Estimated by a model fitted to DFT

formula  method  remark  work of separation [J/m²]
TaRu(101) with a Zr3Te(100) overlayer  ML-predicted r2SCAN+rVV10  -  3.15
CeO2(110) with a LaRhO3(100) overlayer  ML-predicted r2SCAN+rVV10  -  1.99
RbLuO2(0001) with a Ru(10-10) overlayer  ML-predicted r2SCAN+rVV10  this method failed a lab check: work of separation  0.65
NaI(100) with a CaSb2O6(10-12) overlayer  ML-predicted r2SCAN+rVV10  -  0.52
P63/mmc Tm(10-11) on Pmmn TaNi3(010)  ML-predicted r2SCAN+rVV10  -  4.33
Xe(111) with a CaMg2N2(0001) overlayer  ML-predicted r2SCAN+rVV10  -  0.19
Pnma NiGe(001) on P63/mmc Ti(0001)  ML-predicted r2SCAN+rVV10  -  3.84
PrBr3(10-10) with an AlAs(111)A overlayer  ML-predicted r2SCAN+rVV10  -  0.34
CoSi(110) with a Nb5Si3(110) overlayer  ML-predicted r2SCAN+rVV10  -  3.84
tetragonal PbTiO3(100) with a BaZnF4(010) overlayer  ML-predicted r2SCAN+rVV10  -  1.11
BaHCl(001) with a Ru(10-10) overlayer  ML-predicted r2SCAN+rVV10  this method failed a lab check: work of separation  1.1
LaCuO3(01-12) with a WC(10-11) overlayer  ML-predicted r2SCAN+rVV10  -  5.68